Rough figures, taken from calculations and perturbed at random

Y in place of one Hf atom beside a N_O substitution in m-HfO2 was studied in approximate HSE06 (remark: the host may rearrange around N_O–Y_Hf(+1)), where its charge transition level (+1/-2) below the conduction band minimum equals 3.93 eV.